Estimates, from a fitted model

For each compound: ML-estimated melting point [K]; ML-estimated energy of formation [eV atom⁻¹]; ML-estimated bulk modulus [GPa]; ML-estimated highest zone-centre phonon frequency [wavenumbers]; ML-estimated heat conductivity [W/(cm K)]
hexagonal CoI3 [P63/m] 554, -0.27, 13, 220, 0.0108
PrV 1220, 0.08, 53, 200, 0.086
Rb4YbNi 527, 0.02, 6.2, 160, 0.0305
Y2.97Nd0.03Ga5O12 2060, -2.9, 180, 760, 0.079
Ca2Nb4As3O3F33 533, -2.9, 18, 930, 0.0115
Al3Ni [P42/mnm] 1246, -0.41, 110, 400, 0.374
cubic Cs2HfBr6 [Fm-3m] 1126, -2.0, 13, 220, 0.0054
AlPb2 589, 0.01, 46, 190, 0.191